Surrogate-model predictions for materials that may not exist

We ran an ML model of the study of adsorption in HSE06 (starting from r2SCAN's structures) on the (213̄1) surface of GaLu₃O₆ (R3̄) and found that its adsorption energy of H by HSE06 is -0.5 eV.
When the (100) surface of tantalum dioxide (TaO₂) (P4₂/mnm) is calculated with ML-RPBE, the adsorption energy of H by RPBE is -0.2 eV.
We ran an ML model of the study of adsorption in HSE06+D4 (starting from r2SCAN+rVV10's structures) on the (011̄1) surface of Ga₃V₂ (P3̄m1) and found that its adsorption energy of H by HSE06+D4 is -0.5 eV.
We ran ML-BEEF-vdW, on RPBE's structures on the (211) surface of GaNb₁₂Ge₃ (Fm3̄) and found that its adsorption energy of Cl by BEEF-vdW is -2.5 eV.